Surrogate-model predictions

cubic LaCd(110)/monoclinic Sr2Ru3O10(100) interface by surrogate r2SCAN+rVV10 => work of separation 3.7 J/m2
I4/mcm Nb5Si3(100) on I41/amd WB(001) by surrogate r2SCAN+rVV10 => work of separation 4.1 J/m2
orthorhombic Ta5B6(010)/cubic CdSe(110) interface by surrogate r2SCAN+rVV10 (remark: this method failed a lab check: work of separation) => work of separation 1.22 J/m2
Pm-3m MgAu(111) on Im-3m Mo(100) by surrogate r2SCAN+rVV10 => work of separation 3.04 J/m2
Fd-3m HfMo2(100) on I-4m2 KGa3(112) by surrogate r2SCAN+rVV10 (remark: this method failed a lab check: work of separation) => work of separation 2.81 J/m2
tetragonal KN3(001)/tetragonal MnO2(100) interface by surrogate r2SCAN+rVV10 => work of separation 0.99 J/m2
Fd-3m MgSc2S4(100) on F-43m BN(110) by surrogate r2SCAN+rVV10 => work of separation 0.78 J/m2
hexagonal Sm(0001)/cubic CoSi2(111) interface by surrogate r2SCAN+rVV10 => work of separation 3.96 J/m2
I4/mmm Ba2ZrO4(001) on Ibam Ba2ZnAs2(010) by surrogate r2SCAN+rVV10 => work of separation 0.51 J/m2
Pm-3m LuMg(110) on P6/mmm TaB2(10-11) by surrogate r2SCAN+rVV10 => work of separation 2.96 J/m2
tetragonal TaP(103)/cubic NbN(100) interface by surrogate r2SCAN+rVV10 => work of separation 1.94 J/m2
cubic TmTl(110)/orthorhombic LiB3O5(100) interface by surrogate r2SCAN+rVV10 (remark: this method failed a lab check: work of separation) => work of separation 1.24 J/m2
Pm-3m SrZrO3(100) on Cmc21 Cs2Se3(010) by surrogate r2SCAN+rVV10 => work of separation 0.57 J/m2
P4/mmm NbIr(110) on Pnma SrSnO3(010) by surrogate r2SCAN+rVV10 (remark: this method failed a lab check: work of separation) => work of separation 3.58 J/m2
Fm-3m ZrB12(111) on R-3c LaAlO3(0001) by surrogate r2SCAN+rVV10 (remark: this method failed a lab check: work of separation) => work of separation 1.15 J/m2
orthorhombic YSi(111)/cubic CeO2(111) interface by surrogate r2SCAN+rVV10 (remark: this method failed a lab check: work of separation) => work of separation 2.01 J/m2
orthorhombic Ni3B(010)/rhombohedral PtTe(0001) interface by surrogate r2SCAN+rVV10 => work of separation 2.48 J/m2
Hf(0001)/NiSi2(110) (fluorite structure) interface by surrogate r2SCAN+rVV10 (remark: this method has passed no lab check, and failed one on pairs that react) => work of separation 4.04 J/m2
cubic CeO2(111)/trigonal Li2ZrF6(10-11) interface by surrogate r2SCAN+rVV10 => work of separation 0.73 J/m2
tetragonal W2B(211)/cubic AgBr(100) interface by surrogate r2SCAN+rVV10 (remark: this method failed a lab check: work of separation) => work of separation 1.57 J/m2
cubic ThGe(100)/orthorhombic MoO3(100) interface by surrogate r2SCAN+rVV10 (remark: this method failed a lab check: work of separation) => work of separation 1.46 J/m2
rhombohedral Sb(01-15)/cubic AlSb(111)B interface by surrogate r2SCAN+rVV10 (remark: this method failed a lab check: work of separation) => work of separation 0.73 J/m2
hexagonal Hf5Al3N(10-10)/hexagonal Mg(0001) interface by surrogate r2SCAN+rVV10 => work of separation 1.91 J/m2
Pm-3m YPd3(110) on Fm-3m Co(110) by surrogate r2SCAN+rVV10 => work of separation 3.21 J/m2
Sc(0001)/NiSi2(110) (fluorite structure) interface by surrogate r2SCAN+rVV10 (remark: this method has passed no lab check, and failed one on pairs that react) => work of separation 3.78 J/m2
cubic Rh2P(111)/tetragonal TiSb2(101) interface by surrogate r2SCAN+rVV10 => work of separation 2.26 J/m2
hexagonal MoP(10-10)/hexagonal Y5Si3(10-10) interface by surrogate r2SCAN+rVV10 => work of separation 2.97 J/m2
cubic LiGa(100)/orthorhombic Cs2P3(001) interface by surrogate r2SCAN+rVV10 (remark: this method failed a lab check: work of separation) => work of separation 0.28 J/m2
Pt(001) on NiSi(210) (MnP structure) by surrogate r2SCAN+rVV10 (remark: this method has passed no lab check, and failed one on pairs that react) => work of separation 4.2 J/m2
cubic Rb2S(110)/cubic AlAs(110) interface by surrogate r2SCAN+rVV10 => work of separation 0.86 J/m2
monoclinic Pt3Si(10-1)/tetragonal ZnGeAs2(110) interface by surrogate r2SCAN+rVV10 (remark: this method failed a lab check: work of separation) => work of separation 1.69 J/m2
trigonal SiTe2(0001)/trigonal Ta2C(0001) interface by surrogate r2SCAN+rVV10 => work of separation 2.95 J/m2